Predictions of a model fitted to DFT for materials that may not exist (not simulated directly).

Calculations on KCuSnTe2 in Pnma with ML-r²SCAN yield an electronic permittivity of 12.3.

Calculations on Cd3Pb on a-SiO2 with ML-r²SCAN (remark: a learned potential made the glass) yield a unrelaxed work of separation of 0.04 J/m².

With ML-r2SCAN+rVV10 with HSE06 band edges, we obtain for the BeAl2O4(100) (olivine structure)/Sb(0001) interface an electron barrier of 5.38 eV.

Calculations on SrTaSn in P63/mmc with ML-PBEsol with spin–orbit coupling yield a phonon-limited resistivity at 300 K of 63 μΩ cm.

With ML-r²SCAN, we obtain for Li2CaSi in P-43m a mean electron effective mass of 0.39 m_e.

With ML-r²SCAN, we obtain for LaHf15C8 in P31m a shear modulus of 73 GPa.

With ML-r²SCAN, we obtain for Ca2MgV2S7O4 in P21212 a bulk modulus of 50.9 GPa.

Calculations on the (110) surface plane of Ta4Tc4C in P4/mmm with ML-r²SCAN yield a work function of 4.60 eV.

With ML-r²SCAN, we obtain for crystalline SnW on a-HfSiO4 (remark: a learned potential made the glass) a unrelaxed work of separation of 0.33 J/m².

Calculations on the (110) surface of CdZn26S27 in F-43m with ML-r²SCAN yield a surface energy of 0.51 J/m2.

Calculations on amorphous Si75Mg25 oxynitride with 40% N with ML-r2SCAN with HSE06's shift (remark: a learned potential made the glass; this method failed a lab check) yield a predicted Tauc gap of 5.26 eV.

With ML-r2SCAN with HSE06 band edges, we obtain for HfGa3 in contact with GaN(0001) (remark: this method failed a lab check) an electron barrier of 0.37 eV.

Calculations on LiBi24Sb7Se48 in Cm with ML-HSE yield a predicted band gap of 1.07 eV.

With ML-r²SCAN, we obtain for the (111) surface plane of BaRuO4 in P21/c (from the bulk band edges) an ionization energy of 5.42 eV.

With ML-r2SCAN on a learned potential's paths, we obtain for Rb migration by the vacancy mechanism in Rb20Ag4P7N in Immm (charge: 2, path: the easiest) a migration barrier of 0.34 eV.

Calculations on Ca3Zn4NiAs8O24 in P1 with ML-r2SCAN+U yield a formation energy of -1.81 eV/atom.

With ML-r²SCAN, we obtain for the (110) surface plane of LaMg3N3 in P2/c a surface energy of 1.08 J/m2.

Calculations on an AlxGa1−xSb (x = 0.75)/InxGa1−xAs (x = 0.5625) heterostructure, (001) orientation, at the in-plane lattice constant of GaSb with ML-HSE06 with spin–orbit coupling (remark: this method failed a lab check) yield an electron barrier from the first layer into the second of -1.32 eV.

With ML-r2SCAN+rVV10, we obtain for a-AlSnON (39.8 at.% Al, 6.5 at.% Sn, 15.6 at.% O and 38.1 at.% N) (remark: a learned potential made the glass) a formation energy of -1.70 eV/atom.

Calculations on an InxAl1−xSb (x = 0.5625)/GaAs heterostructure, (001) orientation, at the in-plane lattice constant of GaSb with ML-HSE06 with spin–orbit coupling (remark: this method failed a lab check) yield an electron barrier from the first layer into the second of -1.02 eV.

Calculations on Mn on the Hf site in HfO2 in Pca21 with ML-r²SCAN (remark: further charges may be stable) yield a transition level above valence band (0/-1) of 1.96 eV.

With ML-r²SCAN, we obtain for crystalline V3NbN4 on amorphous ZrO2 with 4.5 O/nm² between them (remark: a learned potential made the glass; this method failed a lab check) an effective work function of 4.94 eV.

With ML-r2SCAN+rVV10 with HSE06 band edges, we obtain for an Imm2 Cu2GeTe3(101) contact to P42/mnm ZnF2(110) (remark: this method failed a lab check) an electron barrier of 1.11 eV.

Calculations on Mg7TaSi4O17F in Pc with ML-HSE yield a predicted band gap of 6.29 eV.

With ML-r2SCAN+rVV10, we obtain for Fm-3m LiBr(100) on P4/nmm LaSF(101), fit 3 (remark: this method failed a lab check) a work of separation of 0.67 J/m².

With ML-r²SCAN, we obtain for MnTiV4O14 in R-3 a predicted band gap of 2.21 eV.

Calculations on LuCu2InO4 in P-3m1 with ML-r²SCAN yield a hole mass of 3.04 m_e.

Calculations on Fm-3m PbSe(100) on R-3c AlF3(11-20) with ML-r2SCAN+rVV10 with HSE06 band edges yield a valence offset (film less substrate) of 7.04 eV.

Calculations on Sr8ZnP5 in I-4 with ML-r2SCAN+rVV10 yield a shear modulus of 24.2 GPa.

Calculations on an a-TiO1.71N0.19/4H-SiC stack with ML-r2SCAN with hybrid band edges (remark: a learned potential made the glass; this method failed a lab check) yield an electron barrier of -0.64 eV.

Calculations on a-Se-Te-Sb (35 at.% Te and 22 at.% Sb, balance Se) with ML-r2SCAN+D3 (remark: a learned potential made the glass) yield a predicted gap without tail states of 0.94 eV.

Calculations on a CdSe/HgxZn1−xTe (x = 0.625) heterostructure, (001) orientation, at the in-plane lattice constant of CdTe with ML-HSE06 with spin–orbit coupling (remark: this method failed a lab check) yield a hole barrier from the first layer into the second of -0.76 eV.